Estimates for ideal, clean interfaces

Formula	Method	Remark	Work of separation [J m⁻²]
Y (0001) on a Sr-terminated SrHfO3 (010) substrate	ML-estimated r²SCAN+rVV10	this method failed a lab check: a work of adhesion's change between two substrates	1.5